Rough figures, taken from calculations and perturbed at random

approximate HSE06 predicts that the Sn_Hf substitutional defect as a nearest neighbour of substitutional Sr on the Hf site in monoclinic HfO2 (remark: the host may rearrange around Sn_Hf–Sr_Hf(+1); a lower state of Sn_Hf–Sr_Hf(+1) may be missing; the host may rearrange around Sr_Hf(+2)) has an equilibrium binding energy at the host's own trapped hole's level of -0.15 eV.

approximate HSE06 predicts that N at an O site paired with a missing O atom in rutile SnO2 (remark: N_O–v_O(+6) may not be converged; the host may rearrange around N_O–v_O(+6); N_O(+5) can rearrange into a lower defect; N_O(+5) may not be converged; the host may rearrange around N_O(+5)) has a complex binding energy with E_F at the valence band's top of -2.15 eV.

approximate HSE06 gives Si on C's site next to Si on C's site in cubic diamond (C) a binding energy (positive if they attract) (between neutral defects) of -3.11 eV.

approximate HSE06 predicts that the Sn_In-V_Ga pair in In0.5Ga0.5As, with In and Ga in alternate (001) planes (the real alloy is mostly random) (remark: Sn_In–v_Ga can rearrange into a lower defect; v_Ga can rearrange into a lower defect) has a binding energy (positive if they attract) (between neutral defects) of 0.61 eV.

approximate HSE06 gives a single B atom replacing Ga paired with the Fe_Ga substitutional defect at nearest-neighbour distance in wurtzite GaN a stabilization energy of the pair in B_Ga(+1) + Fe_Ga(0) → B_Ga–Fe_Ga(+1) of 0.05 eV.

approximate HSE06 gives a complex of C on the O sublattice and one Ge atom in place of a host Ga atom at nearest-neighbour separation in β-Ga2O3 a binding energy associated with C_O(0) + Ge_Ga(+1) → C_O–Ge_Ga(+1) of 0.3 eV.

approximate HSE06 predicts that a Cu atom occupying a Zn site beside Al on the Zn site in B4 ZnO has a complex binding energy, Al_Zn(+1) + Cu_Zn(0) → Al_Zn–Cu_Zn(+1) of 0.18 eV.

approximate HSE06 predicts that a nearest-neighbor pair of a vacant Ga site and Be replacing a Ga atom in GaSb-I (remark: Be_Ga–v_Ga(-1) may not be converged) has a complex binding energy for total charge -1 of -0.29 eV.

approximate HSE06 gives a single Si atom replacing Hf and B at a site normally held by Si side by side in HfSiO4 in I41/amd a charge-conserving binding energy for B_Si(-1) + Si_Hf(-2) → B_Si–Si_Hf(-3) of 0.04 eV.

approximate HSE06 gives the Al_Y-N_O pair in bixbyite Y2O3 a binding energy (positive if they attract) (Al_Y(0) + N_O(-1) → Al_Y–N_O(-1)) of 0.23 eV.

approximate hybrid DFT (HSE06) predicts that a complex of a chlorine substitutional on carbon and a vanadium substitutional on silicon in 4H-SiC in P6₃mc, #186 has a binding energy (positive if they attract) (Cl_C(+2) + vanadium_Si(-1) → Cl_C–vanadium_Si(+1)) of 1.72 eV.

approximate HSE06 gives the C_O-P_Si pair in α-quartz SiO2 in P3221 a binding energy (positive if they attract) (C_O(-1) + P_Si(+1) → C_O–P_Si(0)) of 2.47 eV.

approximate HSE06 predicts that the C_As-C_As complex in zinc-blende BAs has a binding energy in the neutral charge state of 0.16 eV.

approximate HSE06 gives a complex of substitutional Ge on the Si sublattice and Te substituting for Si in diamond cubic Si in Fd-3m a binding energy (positive if they attract) (Ge_Si(0) + Te_Si(+1) → Ge_Si–Te_Si(+1)) of 0.19 eV.

approximate HSE06 predicts that Ge replacing a La atom next to a Ge atom occupying a La site in hexagonal La2O3 (remark: some electrons of Ge_La–Ge_La(-4) may be the host's own; Ge_La–Ge_La(-4) may not be converged; the host may rearrange around Ge_La–Ge_La(-4)) has a pair binding energy for a Fermi level at the conduction band's bottom of -1.55 eV.

approximate HSE06 predicts that Sn on Ge's site next to interstitial F in germanium has a binding energy in the neutral charge state of 0.07 eV.

approximate HSE06 predicts that the C_O-Ta_Zr pair in monoclinic ZrO2 has a binding energy (positive if they attract) (C_O(-2) + Ta_Zr(+1) → C_O–Ta_Zr(-1)) of 1.44 eV.

approximate HSE06 gives the Ta_W-V_W pair in bulk 2H-WSe2 a neutral binding energy of 0.59 eV.

approximate HSE06 predicts that the Y_Sn substitutional defect adjacent to the F-on-O substitution in α-SnO (remark: F_O–Y_Sn(0) has rearranged away from the named sites) has a pair binding energy (F_O(+1) + Y_Sn(+1) + 2 e⁻ → F_O–Y_Sn(0)) of 0.92 eV.

approximate HSE06 predicts that the nearest-neighbour configuration of a vacancy on the In sublattice and Ga at a site normally held by In in bixbyite In2O3 has a Fermi-level-dependent binding energy at mid-gap of 0.21 eV.

approximate HSE06 predicts that P at a site normally held by Si as a nearest neighbour of a vacancy on the N sublattice in β-Si3N4 in P63/m (remark: P_Si–v_N can rearrange into a lower defect) has a binding energy of the pair in charge state -3 of 2.78 eV.

approximate HSE06 gives a complex of the P-on-Si substitution and F at a site normally held by O at nearest-neighbour separation in sinoite (Si2N2O) (remark: the host may rearrange around F_O(0)) an energy released by the reaction F_O(0) + P_Si(+1) → F_O–P_Si(+1) of 1.63 eV.

approximate HSE06 gives a complex of Cu on the Ga sublattice and the Mg_Ga substitutional defect at nearest-neighbour separation in zinc-blende GaAs in F-43m a complex binding energy with E_F at mid-gap of -0.34 eV.

approximate HSE06 predicts that a C_N substitution paired with an extra, interstitial H atom in BN in F-43m has a binding energy for C_N(-1) + H_i(+1) → C_N–H_i(0) of 2.32 eV.

approximate HSE06 gives the Be_In-V_In complex in zinc-blende InP in F-43m (remark: Be_In–v_In(0) can rearrange into a lower defect; the host may rearrange around Be_In–v_In(0); Be_In–v_In can rearrange into a lower defect; v_In(0) can rearrange into a lower defect; the host may rearrange around v_In(0); v_In can rearrange into a lower defect) a binding energy for all-neutral constituents of 1.74 eV.

approximate HSE06 gives a lanthanum atom occupying a calcium site next to a hydrogen interstitial in CaF2 in Fm-3m (remark: the host may rearrange around La_Ca–H_i(-1)) a complex binding energy, La_Ca(0) + H_i(-1) → La_Ca–H_i(-1) of 1.07 eV.

approximate HSE06 predicts that a complex of a Ge_Al substitution and a nitrogen atom at an interstitial site in wurtzite AlN has a binding energy of the 0 complex of 1.09 eV.

approximate HSE06 predicts that the 1NN complex of a vacancy left by a missing Ga atom with N on the O sublattice in crystalline InGaZnO4, with Ga and Zn ordered in rows (remark: the host may rearrange around N_O–v_Ga(0); the host may rearrange around v_Ga(0); v_Ga can rearrange into a lower defect) has a binding energy associated with N_O(0) + v_Ga(0) → N_O–v_Ga(0) of 3.68 eV.

approximate HSE06 gives a nearest-neighbor pair of Ti on the Mg site and B substituting for Mg in rock-salt MgO (remark: B_Mg–Ti_Mg can rearrange into a lower defect) a binding energy (attraction positive) for B_Mg(+1) + Ti_Mg(0) → B_Mg–Ti_Mg(+1) of 0.07 eV.

approximate HSE06 gives C at a site normally held by Si immediately neighbouring a single F interstitial in SiGe, ordered as zinc blende (the real alloy is random) (remark: C_Si–F_i(+1) can rearrange into a lower defect; C_Si(0) can rearrange into a lower defect; F_i(+1) can rearrange into a lower defect; F_i can rearrange into a lower defect) a defect-pair binding energy for C_Si(0) + F_i(+1) → C_Si–F_i(+1) of 0.44 eV.